Values estimated by a neural network for real and hypothetical materials.

InFeS3 (R3c) was studied in ML-HSE06, on the structure from r²SCAN+U, where its ε∞ equals 9.8.
Within ML-HSE06 hybrid DFT, cubic MgCd3Se4 (P-43m, #215) is found to have an ε∞ of 5.49.
ScZrTaO6 (P42nm) was studied in ML-r2SCAN meta-GGA, where its ion-clamped dielectric constant (r²SCAN) equals 4.76.
Within ML-r2SCAN meta-GGA, OsSbTe (P21/c) is found to have an ε∞ of 17.6.